{"formula": "ordered ScIr₂Ge₀.₅Si₀.₅", "sg": "Amm2", "xc": "ML-DFT-r2SCAN", "L*": 74.4}
{"formula": "MoVTi₂", "sg": "C2/m", "xc": "ML-DFT-r2SCAN", "L*": 78.7}
{"formula": "UGe3", "sg": "Pm-3m", "xc": "ML-DFT-r2SCAN", "L*": 84.1}
{"formula": "Nb₂W₂BaO₆", "sg": "P4/mmm", "xc": "ML-DFT-r2SCAN", "L*": 69.3}
{"formula": "Pt₅Zr₂Si", "sg": "Pbam", "xc": "ML-DFT-r2SCAN", "L*": 77.9}
{"formula": "Al₄Hf₂Ge₅", "sg": "Pmmm", "xc": "ML-DFT-r2SCAN", "L*": 82.8}
{"formula": "Rh₄Sr₄Ac₃", "sg": "Immm", "xc": "ML-DFT-r2SCAN", "L*": 77.0}
{"formula": "CaSnTe₂Pb", "sg": "I4mm", "xc": "ML-r2SCAN+rVV10", "L*": 75.2}
{"formula": "BaIrZn2Ga", "sg": "P4/mmm", "xc": "ML-DFT-r2SCAN", "L*": 69.3}
{"formula": "Ag₄PtPd₃", "sg": "Pmma", "xc": "ML-DFT-r2SCAN", "L*": 80.6}
{"formula": "Y2MnBBi", "sg": "C2", "xc": "ML-DFT-r2SCAN", "L*": 71.7}
{"formula": "Au3Al", "sg": "R-3m", "xc": "ML-DFT-r2SCAN", "L*": 86.4}
{"formula": "ZnSnY₄", "sg": "F-43m", "xc": "ML-DFT-r2SCAN", "L*": 75.6}
{"formula": "LaCu2Bi2", "sg": "P21/m", "xc": "ML-r2SCAN+rVV10", "L*": 78.7}
{"formula": "In₃Zn₄MgY₂", "sg": "Fmm2", "xc": "ML-DFT-r2SCAN", "L*": 80.6}
{"formula": "Sr₁₀Ge₆F", "sg": "I-42m", "xc": "ML-DFT-r2SCAN", "L*": 71.9}
{"formula": "ZnSnPo2", "sg": "R-3c", "xc": "ML-r2SCAN+rVV10", "L*": 82.9}
{"formula": "GaIn₂S₄", "sg": "I-42m", "xc": "ML-r2SCAN+rVV10", "L*": 46.1}
{"formula": "Ga₃ZnSr₄", "sg": "Pmm2", "xc": "ML-DFT-r2SCAN", "L*": 74.1}
{"formula": "CaNd₂Cr₂Si₄Pt₂", "sg": "Cmcm", "xc": "ML-DFT-r2SCAN", "L*": 74.4}
{"formula": "Y5Sn3As", "sg": "P63/mcm", "xc": "ML-DFT-r2SCAN", "L*": 74.2}
{"formula": "Al₂RhGd", "sg": "P2₁/m", "xc": "ML-DFT-r2SCAN", "L*": 77.2}
{"formula": "Sn₃In₄MgBa₂", "sg": "P-4m2", "xc": "ML-DFT-r2SCAN", "L*": 81.4}
{"formula": "GaRuCrAl", "sg": "F-43m", "xc": "ML-DFT-r2SCAN", "L*": 74.2}